{"compound": "Li2GaBS4", "space_group": "I-4, No. 82", "system": "300 K", "method": "ML-r²SCAN+rVV10", "lattice thermal conductivity κl in the absence of isotopic disorder [W/m-K]": 12.7}
{"compound": "HfAlGaI6", "space_group": "P4mm, No. 99", "system": "300 K", "method": "ML-r²SCAN+rVV10", "lattice thermal conductivity κl in the absence of isotopic disorder [W/m-K]": 0.38}